# Neural-network predictions for real and hypothetical materials

AlF<sub>6</sub>Ga (space group R-3), Mg incorporated on the Al sublattice by ML-r2SCAN with HSE06 band edges (remark: further charges may be stable) -> trap level E<sub>t</sub> − E<sub>v</sub> (-1/0) 2.94 eV